ML estimates for real and hypothetical materials (not first-principles results):

ML-r²SCAN predicts that vanadium rhenium iron silicide (VReFeSi) [No. 216] (remark: without LO-TO splitting) has a highest optical phonon frequency at Γ of 335 cm-1.

ML-r²SCAN predicts that lithium lead uranium sulfide (Li3Pb2US6) [No. 12] (remark: without LO-TO splitting) has a highest optical phonon frequency at Γ of 338 cm-1.

ML-r²SCAN+rVV10 predicts that barium calcium cerium phosphide (BaCaCe2P4) [No. 2] (remark: without LO-TO splitting) has a highest optical phonon frequency at Γ of 300 cm-1.

ML-r²SCAN+rVV10 predicts that ordered SiSe1.5Te0.5 [No. 8] (remark: without LO-TO splitting) has a highest optical phonon frequency at Γ of 490 cm-1.